Ti4P3 on ZnO(10-10) | ML-DFT (r2SCAN) | interfacial energy per unit area (γ_int): -0.73 J/m²
Al₀.₃₁₂₅Ga₀.₆₈₇₅N/In₀.₃₇₅Al₀.₆₂₅N heterostructure, pseudomorphic on GaN(0001) | ML-HSE06 with spin–orbit coupling (remark: this method failed a lab check) | Ev(Al₀.₃₁₂₅Ga₀.₆₈₇₅N) - Ev(In₀.₃₇₅Al₀.₆₂₅N): -0.29 eV
Y₃Ru₂Si₄ (C2/m) | ML-DFT (r2SCAN) | estimated band-gap energy: 0.00 eV
P2₁/m HfS₃ (001)/Pnma SrGd₂O₄ (001) heterointerface | ML-r²SCAN+rVV10 with HSE06 band edges (remark: 4f levels left out) | Ev(HfS₃) - Ev(SrGd₂O₄): -0.22 eV
VP₂IrO₇ (C2) | ML-hybrid DFT (HSE06) | estimated band-gap energy: 2.70 eV
Y8Ga2Te2Mo4C3 (Im-3m), (110) surface | ML-r²SCAN+rVV10 | specific surface energy: 1.46 J/m²
6H-SiC (0001)–V₃Pt interface | ML-DFT (r2SCAN) | interfacial energy per unit area (γ_int): 1.79 J/m²
crystalline Hf on HfSiO₄ | ML-DFT (r2SCAN) (remark: a learned potential made the glass) | unrelaxed work of adhesion: 3.13 J/m²
NaK(ClO₄)₂ (P1) | ML-DFT (r2SCAN) | heat of formation: -0.68 eV per atom
Li₅AsO (Ama2) | ML-r²SCAN+rVV10 | estimated band-gap energy: 1.96 eV
ThSn₃Sb₅ (P1) | ML-r²SCAN+rVV10 | heat of formation: -0.25 eV per atom
Cs2BiSb2 (Fmmm), Sb on Bi's site | ML-hybrid DFT (HSE06) (remark: further charges may be stable) | (+/0) CTL above the VBM: 0.02 eV
MnZr on ZrO₂, interfacial oxygen 7 nm⁻² | ML-DFT (r2SCAN) (remark: a learned potential made the glass) | unrelaxed work of adhesion: 3.41 J/m²
Sc₈Mn₈NiRh₇ (Pmm2) | ML-DFT (r2SCAN) | shear modulus: 54 GPa
amorphous In43P27S21Hf9 oxide | ML-DFT (r2SCAN) (remark: a learned potential made the glass) | static relative permittivity εr: 9.4
amorphous P0.6Zr0.4O2.3 on Si | ML-r²SCAN with hybrid band edges (remark: a learned potential made the glass; this method failed a lab check) | electron barrier height: 2.48 eV
1L Bi₂Te₃ on a VS₂ electrode | ML-r²SCAN+rVV10 | rigid work of separation: 0.29 J/m²
amorphous BaO-doped TiO₂ (21 mol% BaO) | ML-r²SCAN+rVV10 (remark: a learned potential made the glass) | mass density ρm: 4.33 g cm⁻³
Ca₃Al₃NbGe₂O₁₄ (P321), Ca vacancy (Va_Ca) diffusion, ion charge: 2, path: the easiest | ML-r²SCAN on a learned potential's paths | migration barrier Em: 1.72 eV
Si₀.₅Ge₀.₅/Si₀.₁₂₅Ge₀.₈₇₅ heterostructure, pseudomorphic on Si(001) | ML-HSE06 with spin–orbit coupling (remark: this method failed a lab check) | Ec(Si₀.₁₂₅Ge₀.₈₇₅) - Ec(Si₀.₅Ge₀.₅): 0.16 eV
RhIn on GaN(0001) | ML-DFT (r2SCAN) | interfacial energy per unit area (γ_int): 1.67 J/m²
Rb3Zr3Cl8 (C2/c) | ML-hybrid DFT (HSE06) | estimated band-gap energy: 0.82 eV
Ba₃Hf₂Ta₂O₁₂ (Pn-3m) | ML-hybrid DFT (HSE06) | estimated band-gap energy: 4.42 eV
PbZr₀.₂₅Hf₀.₇₅O₃/KNbO₃ heterostructure, pseudomorphic on Ba₀.₅Sr₀.₅Hf₀.₇₅Ti₀.₂₅O₃(001) | an ML model of a dielectric-dependent hybrid with spin–orbit coupling (remark: this method failed a lab check) | Ev(PbZr₀.₂₅Hf₀.₇₅O₃) - Ev(KNbO₃): 0.57 eV